Machine-learning estimates for materials that may not exist (not calculations).

Task: estimate the ML-r2SCAN result for rhombohedral Sn2PdAu6Si in No. 166.
Answer: ε2^inter(1.25 eV) 34.0

Q: What does ML-r2SCAN give for orthorhombic ScLi5Mg7 in No. 44?
A: The ε2^inter(1.25 eV) is 23.8.